Estimates, from a fitted model

For each compound: ML-estimated bandgap [eV]; ML-estimated θ_D [kelvins]
CsAlSe2: 3.7 137
CoMnO6Pr2: 1.2 406
RbGaAs2O7: 4.7 376
Rb2NaLuCl6: 7.1 197
Al7P4Sb3: 1.8 382
Sb3BrO4: 2.9 215
Cmcm C4H19Cs19Sn7N4S19: 2.5 142
Ni0.74Al0.26O2: 1.0 587
Te0.95Se0.05: 0.36 152
Ba0.05Ge0.95Se: 1.2 217
Cu2O0.88N0.12: 2.3 183
I-4 Cu2ZnSn0.65Si0.35S4: 1.8 322
KSb3CuO9: 2.6 421
K2LiVS4: 2.2 225
NaInS0.52Se1.48: 2.6 234
DyNb0.3Sb0.7O4: 4.0 436
Ag3NbS0.5Se3.5: 2.0 161
Zn0.99Sr0.01Bi2Se4: 0.8 174
PS7V3: 0.72 342
ZnS0.66O0.34: 3.0 355
Cmcm KCuPSe3: 1.9 181
Na0.9K0.1Cl: 8.3 302
BaAlInO4: 4.0 361
Fdd2 BaMgGeSe4: 2.5 203
Cl2Pt0.38Pd0.62O2: 1.3 200
Ca3Yb4Bi6S18: 1.1 221
AlSn2Bi3Se8: 0.67 182
Al2ZnCuSe5: 2.6 269
CaAlGa3O7: 5.2 442
R-3m Na0.7Rb0.3HoS2: 3.8 290
Eu2GdCd3Ga7Se17: 2.3 206
Tl2TiAg0.8Cu1.2S4: 1.7 196